Machine-learning estimates, not calculations

[ML-estimated HSE06] monoclinic HfO2, tantalum substituting for hafnium beside silicon replacing an oxygen atom (remark: shallow levels aren't counted): 0/-1 thermodynamic level (from VBM) = 3.07 eV